Estimates for ideal, clean interfaces

Crystal & Method & Remark & Ideal work of separation (W$_{sep}$) [J/m^2] \\
\hline
orthorhombic YF$_{3}$(010)/cubic PbS(100) & ML-predicted r2SCAN+rVV10 & - & 0.33 \\
orthorhombic Ni$_{2}$Ge(001)/orthorhombic Pd$_{3}$S(001) & ML-predicted r2SCAN+rVV10 & - & 2.91 \\
F-43m AlAs(110) on Cmc21 Ag5SbS4(010) & ML-predicted r2SCAN+rVV10 & - & 0.88 \\
P63/mmc Mg(10-10) on Fm-3m Ag(110) & ML-predicted r2SCAN+rVV10 & - & 1.78 \\
cubic TaIr$_{3}$(111)/tetragonal In(110) & ML-predicted r2SCAN+rVV10 & - & 2.93 \\
I4/mcm SrS2(112) on P63mc InN(10-10) & ML-predicted r2SCAN+rVV10 & - & 1.66 \\
trigonal AlPO$_{4}$(0001)/tetragonal Sr$_{4}$P$_{2}$O(101) & ML-predicted r2SCAN+rVV10 & - & 2.22 \\
I4/mmm CaO2(001) on R-3m BaGeF6(10-10) & ML-predicted r2SCAN+rVV10 & - & 0.36 \\
orthorhombic PbBr$_{2}$(001)/cubic InP(111)B & ML-predicted r2SCAN+rVV10 & - & 0.37 \\
monoclinic NdSe$_{2}$(10-2)/cubic CsBr(110) & ML-predicted r2SCAN+rVV10 & - & 0.39 \\
I41/amd TiO2(112) on Pnnm InS(100) & ML-predicted r2SCAN+rVV10 & - & 0.3 \\
cubic Ti$_{3}$InN(100)/tetragonal Ni$_{3}$P(110) & ML-predicted r2SCAN+rVV10 & - & 3.81 \\
hexagonal Ta$_{2}$AlC(0001)/rhombohedral B$_{6}$P(01-12) & ML-predicted r2SCAN+rVV10 & this method failed a lab check: work of separation & 4.88 \\
orthorhombic ZrSi$_{2}$(001)/cubic Co$_{2}$MnGe(100) & ML-predicted r2SCAN+rVV10 & - & 4.18 \\
monoclinic Cu$_{2}$SiS$_{3}$(010)/orthorhombic Sc$_{2}$S$_{3}$(001) & ML-predicted r2SCAN+rVV10 & - & 1.24 \\
orthorhombic Ti$_{6}$Ge$_{5}$(011)/tetragonal Pt$_{2}$Si(100) & ML-predicted r2SCAN+rVV10 & - & 3.37 \\